* Zr3Ge4Pd2 (I-43m): ML-r2SCAN meta-GGA orientation-averaged linear expansion coefficient α(300 K) 10.9 ×10⁻⁶ K⁻¹
* cubic Hf2Zr3Co (P4332): ML-r2SCAN, quasi-harmonic to first order average linear CTE at 300 K (r2SCAN) 7.7 ×10⁻⁶ K⁻¹
* orthorhombic Sc9Ag2SbAs2C (Pmm2): ML-r2SCAN meta-GGA orientation-averaged linear expansion coefficient α(300 K) 11.1 ×10⁻⁶ K⁻¹
* Hf2Ir5Ge (Pbam): ML-r2SCAN meta-GGA orientation-averaged linear expansion coefficient α(300 K) 7.1 ×10⁻⁶ K⁻¹
* tetragonal Y2Rh2Sn (P4/mbm): ML-r2SCAN, quasi-harmonic to first order average linear CTE at 300 K (r2SCAN) 12.6 ×10⁻⁶ K⁻¹
* CeCdCuSe3 (P212121): ML-r2SCAN, quasi-harmonic to first order average linear CTE at 300 K (r2SCAN) 13.4 ×10⁻⁶ K⁻¹
* BPO3 (R3): ML-r2SCAN+U orientation-averaged linear expansion coefficient α(300 K) 11.1 ×10⁻⁶ K⁻¹
* cubic InGa3Sb4 (P-43m): ML-r2SCAN+rVV10 orientation-averaged linear expansion coefficient α(300 K) 6.5 ×10⁻⁶ K⁻¹
* MnFeAs2 (P21): ML-r2SCAN, quasi-harmonic to first order average linear CTE at 300 K (r2SCAN) 16.7 ×10⁻⁶ K⁻¹
* tetragonal MnB30Pt2C (P4/mmm): ML-r2SCAN, quasi-harmonic to first order average linear CTE at 300 K (r2SCAN) 4.3 ×10⁻⁶ K⁻¹
* tetragonal KNi2P4 (I4/mmm): ML-r2SCAN, quasi-harmonic to first order average linear CTE at 300 K (r2SCAN) 12.4 ×10⁻⁶ K⁻¹
* orthorhombic La5RhTe4 (Cmcm): ML-r2SCAN, quasi-harmonic to first order average linear CTE at 300 K (r2SCAN) 11.9 ×10⁻⁶ K⁻¹
* trigonal Mo5Al3 (P-3): ML-r2SCAN meta-GGA orientation-averaged linear expansion coefficient α(300 K) 7.0 ×10⁻⁶ K⁻¹
* tetragonal YMo4N5 (P4/mmm): ML-r2SCAN, quasi-harmonic to first order average linear CTE at 300 K (r2SCAN) 7.1 ×10⁻⁶ K⁻¹
* Ge5ZnSn3 (P63/mcm): ML-r2SCAN, quasi-harmonic to first order average linear CTE at 300 K (r2SCAN) 10.2 ×10⁻⁶ K⁻¹
* tetragonal SrN2 (I4/mmm): ML-r2SCAN, quasi-harmonic to first order average linear CTE at 300 K (r2SCAN) 18.5 ×10⁻⁶ K⁻¹